Surrogate-model predictions

{"formula": "monoclinic HfO2", "sg": "P21/c", "case": "Ag on Hf's site next to Ta on Hf's site", "xc": "ML-estimated HSE06", "binding energy (positive if they attract) (Ag_Hf(0) + Ta_Hf(+1) → Ag_Hf–Ta_Hf(+1)) [eV]": 0.19}
{"formula": "monoclinic Ga2O3", "case": "Y_Ga-Mo_Ga", "xc": "ML-predicted HSE06", "binding energy (positive if they attract) (Mo_Ga(0) + Y_Ga(0) → Mo_Ga–Y_Ga(0)) [eV]": 0.07}
{"formula": "alpha-Al2O3", "sg": "R-3c, no. 167", "case": "P_O-Be_Al", "xc": "ML-HSE06", "binding energy (positive if they attract) (Be_Al(-1) + P_O(+3) → Be_Al–P_O(+2)) [eV]": 3.1}
{"formula": "4H-SiC", "case": "Ge_C-Be_Si", "xc": "ML-HSE06", "binding energy (positive if they attract) (Be_Si(0) + Ge_C(+1) + h⁺ → Be_Si–Ge_C(+2)) [eV]": 2.58}